Surrogate-model predictions

We ran surrogate r2SCAN+rVV10 on R-3m TlBiTe2(10-14) on Fm-3m CaF2(110) and found that its work of separation is 0.34 J/m².

We ran surrogate r2SCAN+rVV10 on Co2MnSn(110) deposited on ScNi2(111) and found that its work of separation is 3.8 J/m².

When Pnma Mg2SiO4(101) on R-3m CuInO2(11-20) is calculated with surrogate r2SCAN+rVV10, the work of separation is 2.04 J/m².

When Ba2ZnAs2(110) deposited on LaCuOSe(100) is calculated with surrogate r2SCAN+rVV10, the work of separation is 0.75 J/m².

When Fd-3m ScNi2(111) on Fm-3m AgBr(100) is calculated with surrogate r2SCAN+rVV10 (remark: this method failed a lab check: work of separation), the work of separation is 2.14 J/m².

We ran surrogate r2SCAN+rVV10 on BeSe(100) deposited on ScNbO4(110) and found that its work of separation is 1.43 J/m².

We ran surrogate r2SCAN+rVV10 on IrO2(101) deposited on Zr2Ni(110) and found that its work of separation is 6.38 J/m².

We ran surrogate r2SCAN+rVV10 on Mg(10-11) deposited on Ca2SnO4(010) (remark: this method failed a lab check: work of separation) and found that its work of separation is 3.07 J/m².

When ZnSb2O6(101) deposited on Ag4SiO4(110) is calculated with surrogate r2SCAN+rVV10, the work of separation is 1.29 J/m².

When Fm-3m YB12(111) on R-3 ZnTiO3(0001) is calculated with surrogate r2SCAN+rVV10 (remark: this method failed a lab check: work of separation), the work of separation is 1.34 J/m².

When Zr3Al3C5(0001) deposited on Mo2GaC(10-10) is calculated with surrogate r2SCAN+rVV10, the work of separation is 2.04 J/m².

When Pm-3m YPd3(100) on P4/nmm BaHI(001) is calculated with surrogate r2SCAN+rVV10 (remark: this method failed a lab check: work of separation), the work of separation is 0.88 J/m².

When Ni2Ge(001) deposited on CuGaS2(101) is calculated with surrogate r2SCAN+rVV10 (remark: this method failed a lab check: work of separation), the work of separation is 1.86 J/m².

When Fm-3m Rh2P(111) on Pm-3m LaPb3(100) is calculated with surrogate r2SCAN+rVV10, the work of separation is 2.43 J/m².

When Pt3Si(110) deposited on CuTe(001) is calculated with surrogate r2SCAN+rVV10, the work of separation is 0.98 J/m².

When La2O2Se(01-11) deposited on monoclinic HfO2(10-1) is calculated with surrogate r2SCAN+rVV10, the work of separation is 1.43 J/m².

We ran surrogate r2SCAN+rVV10 on Ni3S2(21-31) deposited on YRh2(111) and found that its work of separation is 2.86 J/m².

When ZnGa2O4(100) deposited on ZrCoBi(100) is calculated with surrogate r2SCAN+rVV10, the work of separation is 2.36 J/m².

When Ru(10-11) deposited on TbMg(111) is calculated with surrogate r2SCAN+rVV10, the work of separation is 3.74 J/m².

We ran surrogate r2SCAN+rVV10 on SrHg(111) deposited on WC(11-20) and found that its work of separation is 2.52 J/m².

We ran surrogate r2SCAN+rVV10 on Sr3SiO(100) deposited on Ba3As14(010) and found that its work of separation is 0.78 J/m².

When Sr2Nb5O9(001) deposited on Pt(111) is calculated with surrogate r2SCAN+rVV10, the work of separation is 2.48 J/m².

When Mn2Au(001) deposited on SiSe2(010) is calculated with surrogate r2SCAN+rVV10 (remark: this method failed a lab check: work of separation), the work of separation is 1.32 J/m².

When AgGaSe2(101) deposited on monoclinic Ga2O3(100) is calculated with surrogate r2SCAN+rVV10, the work of separation is 0.38 J/m².